Estimates, from a fitted model

compound | ML-estimated mean atomic volume [Å³]
FeGe4: 16.25
Sm2TiS5: 20.0
Al2I2O7Sr (space group R32): 16.77
Na2ScSe3Tl: 25.5
AlCo2Tm2: 18.01
I2Pd2Ru3S9Sm9: 22.9
K3Ni8S6: 17.72
Na2MnVHO3F4: 12.06
C20H12FeO8Pd: 11.92
CuP0.8H7C7.2SO2: 11.17
AgAlBaF6: 14.10
ScTl2: 23.5
Al2ZnNi5: 11.78
FeH12O14Rb2S2: 11.20
AlCZr3: 17.99
CsPSe4Sr: 32.2
NaZnSc2As3O12: 13.27
Ba3Ge3H2O10: 15.20
La12InH4C18: 16.67
ordered Cs0.75Na0.25Ge: 37.1
B3Ge5H5Se4: 18.05
NaGdSe2O8 (space group P-1): 13.57
Ba0.32Sr0.68NaNO3 (space group P21/c): 14.99
F5FeLa: 13.64
Ga2SMoO6: 15.03
F3H4NaO6SSe4: 14.54
Br2C2H8InN2: 12.76
ErNi6Sn6: 17.18
KB6S4Br6O8: 20.6
TaFe4Ti2Br21: 29.5
FMnPSr: 18.63
GdAu3Ga7: 18.09